Neural-network predictions for possibly hypothetical materials.

stannite-type Ag2ZnSnS4, Zn-site vanadium, at the allowed chemical potentials that minimize its formation energy | ML-r2SCAN with HSE06 band edges (remark: further charges may be stable) | formation energy with Fermi level in mid gap: 0.88 eV
CuS2 in contact with Si(111) | ML-r2SCAN with HSE06 band edges (remark: this method failed a lab check) | electron barrier: 0.32 eV